Surrogate-model predictions

At the estimated r2SCAN+rVV10 level, the Sr₂Ru₃O₁₀(101̄) [C2/m]/MgSe(100) [Fm3̄m] interface (remark: this method failed a lab check: work of separation) shows a work of separation of 1.1 J/m².

According to estimated r2SCAN+rVV10, C2/m Ga2O3(100) on Fm-3m GeTe(100) has a work of separation of 0.4 J/m².

According to estimated r2SCAN+rVV10, the PbS(111) [Fm3̄m]/CaZn₂As₂(0001) [P3̄m1] interface has a work of separation of 0.5 J/m².

At the estimated r2SCAN+rVV10 level, the YbSi₂(112̄0) [P6/mmm]/Co(101̄0) [P6₃/mmc] interface shows a work of separation of 3.1 J/m².

According to estimated r2SCAN+rVV10, the ZnV₂O₆(201) [C2/m]/RuSb₂(110) [Pnnm] interface has a work of separation of 0.6 J/m².

At the estimated r2SCAN+rVV10 level, F-43m BeTe(110) on F-43m VFeSb(110) shows a work of separation of 2.1 J/m².

At the estimated r2SCAN+rVV10 level, the CoPt(001) [P4/mmm]/LaBr₃(101̄0) [P6₃/m] interface (remark: this method failed a lab check: work of separation) shows a work of separation of 0.8 J/m².

At the estimated r2SCAN+rVV10 level, Pm-3m TbZn(100) on I41/amd YSi2(101) shows a work of separation of 2.6 J/m².